Estimates, from a fitted model

# ML-estimated band gap [eV]; ML-estimated Debye temperature [kelvin]
KAl0.1In0.9SnS4 | 2.54 190
Mg0.84Ni0.16O | 4.62 860
KCd0.92Er0.08Cl1.5Br1.5 | 4.21 170
Ba4La4CoSb2O16 | 2.45 360
Cs0.42Rb0.58GdZnTe3 | 2.05 150
BaNiTeO (P63mc, No. 186) | 0.65 200
Li0.76Ag0.24In5O8 | 3.46 400
In2ZnSe3S | 2.09 220
CaPdPt2Se6 | 0.76 200
Eu3ZrGa6Se14 | 2.01 210
Na0.6K0.4AsSe2 | 1.92 170
S2PbPd | 0.93 190
Ca0.1La0.9CoO2.992 | 0.62 440
BaCu2Sn0.9Ge0.1Se4 | 1.61 220
SrGa4S7 | 3.56 290
Sc2O2Se0.98S0.02 | 2.71 480
RbTbSiS4 | 3.57 230
In31.95Ga0.05Ir6S21 | 1.47 220
LiAlI4O12 | 4.40 270
KMn0.2Sr0.8As | 0.96 210
La10Se14O0.5S0.5 | 2.05 230
Ba2Zn(OH)6 | 4.99 310
As0.94Sb0.06S | 2.12 180
TlHgSbSe3 | 1.43 130